Machine-learning estimates, not calculations

[ML-predicted HSE06] bixbyite In2O3, In monovacancy with interstitial C as its nearest neighbour (remark: shallow levels aren't counted): (+1/-1) level measured from the valence band maximum = 2.21 eV